Machine-learning estimates, not calculations

Formula, Space group, Case, Functional, Remark, Result
monoclinic HfZrO4, "Pc, #7", "Al at the Hf position paired with Si at the Zr position, ordered alloy structure", surrogate HSE, -, pairing energy for neutral pair from neutral constituents (positive = bound) 0.64 eV
monoclinic ZrO2, P21/c, Ca on Zr's site next to interstitial O, ML-estimated HSE, -, pairing energy for Ca_Zr (q = -2) + O_i (q = 0) → (Ca_Zr-O_i) (q = -2) (positive = bound) 0.5 eV
monoclinic HfO2, P21/c, O on Hf's site next to Zr on Hf's site, ML-estimated HSE, shallow levels aren't counted, ε(+1/0) − Ev 1.34 eV
diamond (C), -, native C interstitial paired with Li at an interstitial site, ML-HSE, -, pairing energy for neutral pair from neutral constituents (positive = bound) 4.58 eV
diamond-cubic Si, -, "vacancy-mediated Pd diffusion on the Si sublattice, 2+ charge state", estimated r²SCAN, -, migration barrier 1.51 eV
BN, P63/mmc, "I migration by the vacancy mechanism, hexagonal, on N's site, paired with a vacancy of N, charge +3", surrogate r²SCAN, -, migration barrier 4.48 eV
wurtzite AlN, -, "interstitial Mo diffusion, neutral charge state", ML-HSE, -, migration barrier 2.47 eV
α-SnO, "P4/nmm, #129", K at the Sn position paired with Si at the Sn position, estimated HSE, -, pairing energy for K_Sn (q = -1) + Si_Sn (q = 0) + h⁺ → (K_Sn-Si_Sn) (q = 0) (positive = bound) 0.43 eV
2H-WSe2, P63/mmc, Cl on Se's site next to Ga on W's site, ML-estimated HSE, shallow levels aren't counted, ε(-1/-2) − Ev 0.7 eV
α-Al2O3, R-3c, P on Al's site next to Ti on Al's site, ML-HSE, -, pairing energy for P_Al (q = +2) + Ti_Al (q = +1) → (P_Al-Ti_Al) (q = +3) (positive = bound) -0.6 eV
rutile GeO2, -, Ga at the Ge position paired with Mn at the Ge position, ML-predicted HSE, -, pairing energy for neutral pair from neutral constituents (positive = bound) 1.55 eV
rutile SnO2, P42/mnm, B on Sn's site next to Si on Sn's site, ML-estimated HSE, -, pairing energy for B_Sn (q = +1) + Si_Sn (q = 0) → (B_Sn-Si_Sn) (q = +1) (positive = bound) 0.98 eV
β-Ga2O3, C2/m, P on O's site next to interstitial Li, ML-estimated HSE, shallow levels aren't counted, ε(+4/+2) − Ev 1.47 eV
hexagonal La2O3, P-3m1, Ti on La's site next to interstitial O, ML-estimated HSE, shallow levels aren't counted, ε(-2/-3) − Ev 4.66 eV
monoclinic InGaZnO4, "P2/m, #10", "Ba at the Ga position paired with Si at the Ga position, ordered alloy structure", ML-predicted HSE, shallow levels aren't counted, ε(+1/0) − Ev 0.95 eV
4H-SiC, -, Al at the Si position paired with Be at an interstitial site, ML-estimated HSE, shallow levels aren't counted, ε(+1/-1) − Ev 2.67 eV